Formula  Space group  Theory  Drude plasma energy ħΩ_p [eV]
tetragonal Sc2TiAlC (scandium titanium aluminum carbide)  P4/mmm, #123  ML-r2SCAN  2.69
KAgMo6S6  R3m  ML-r2SCAN  1.21
tetragonal Ru-La-Zn compound Ru2LaZn  P4/mmm, #123  ML-r2SCAN  5.10
ZrRhAg2  I4/mmm  ML-r2SCAN  4.26
tetragonal Sr-Ag-Hf compound Sr3AgHf2  P4/mmm, #123  ML-r2SCAN  2.76
hexagonal Au4Pt2Y3LaLi11  P-6m2, #187  ML-r2SCAN  3.07
tetragonal Ti-Nb-Mn-Rh compound TiNbMnRh  P4mm, #99  ML-r2SCAN  4.00
monoclinic Ba-Rh-Ir-Ga compound Ba2RhIrGa6  C2/m, #12  ML-r2SCAN  2.05